Calculated results with some random noise added

{"compound": "MgO", "space_group": "Fm-3m", "system": "Sn interstitial carrying total charge +2, rock-salt", "method": "approximate r2SCAN", "migration energy (in all three dimensions) [eV]": 1.15}
{"compound": "quartz-type GeO2", "system": "N on O's site next to N on O's site", "method": "approximate HSE06", "remark": "the host may rearrange around N_O–N_O(+2)", "distance of the +2/+1 level below the conduction band [eV]": 4.54}